Calculated results with some random noise added

{"compound": "Ag", "space_group": "Fm-3m", "system": "Mo migration by the vacancy mechanism, fcc, on Ag's site, paired with a vacancy of Ag", "method": "approximate r2SCAN", "3D migration energy barrier Em [eV]": 0.95}
{"compound": "Al", "system": "V_Al-mediated Zr_Al diffusion", "method": "approximate r2SCAN", "3D migration energy barrier Em [eV]": 1.2}
{"compound": "zircon-type ZrSiO4", "space_group": "I41/amd, No. 141", "system": "diffusion of interstitial Cr, 3+ charge state, unpaired electrons: 3", "method": "approximate r2SCAN", "ΔEm ([0 0 1] direction) [eV]": 1.1}
{"compound": "InP", "system": "diffusion of interstitial B, 3+ charge state", "method": "approximate HSE06", "remark": "The lowest form's or the saddle's largest moves, in the smaller cell and then in HSE06, add up to over 0.8 Å, so HSE06's value is less sure", "3D migration energy barrier Em [eV]": 1.42}
{"compound": "Si", "space_group": "Fd-3m", "system": "Sn migration by the vacancy mechanism, diamond-cubic, on Si's site, paired with a vacancy of Si, charge 0", "method": "approximate r2SCAN", "remark": "In r2SCAN, at the lowest form, the triplet lies only +0.04 eV from the closed shell before it relaxes, and it has a path only in the smaller cell", "3D migration energy barrier Em [eV]": 1.87}
{"compound": "ZnTe", "system": "V_Zn-mediated Sc_Zn diffusion, 1- charge state", "method": "approximate HSE06", "3D migration energy barrier Em [eV]": 1.25}
{"compound": "WC-type TaN", "space_group": "P-6m2, No. 187", "system": "V_N-mediated C_N diffusion", "method": "approximate r2SCAN", "E_mig within the (0 0 1) plane [eV]": 4.38}
{"compound": "AlAs", "system": "diffusion of interstitial P, 1+ charge state", "method": "approximate r2SCAN", "3D migration energy barrier Em [eV]": 1.25}
{"compound": "GeO2", "space_group": "P3121", "system": "F migration by the interstitial mechanism, α-quartz, charge -1", "method": "approximate r2SCAN", "ΔEm ([0 0 1] direction) [eV]": 0.32}
{"compound": "TiO2", "space_group": "P42/mnm", "system": "F migration by the interstitial mechanism, rutile, charge -1", "method": "approximate r2SCAN", "remark": "In r2SCAN a form with the displaced host atom further from the guest, or the host further rearranged, lies up to 0.2 eV below the lowest compact form", "ΔEm ([0 0 1] direction) [eV]": 0.36}
{"compound": "GaP", "space_group": "F-43m", "system": "B migration by the vacancy mechanism, zinc-blende, on Ga's site, paired with a vacancy of Ga, charge -3", "method": "approximate HSE06", "remark": "The lowest form's or the saddle's largest moves, in the smaller cell and then in HSE06, add up to over 0.8 Å, so HSE06's value is less sure", "3D migration energy barrier Em [eV]": 3.05}
{"compound": "rutile SnO2", "space_group": "P42/mnm, No. 136", "system": "diffusion of interstitial Co, 2+ charge state, unpaired electrons: 3", "method": "approximate HSE06", "ΔEm ([0 0 1] direction) [eV]": 0.66}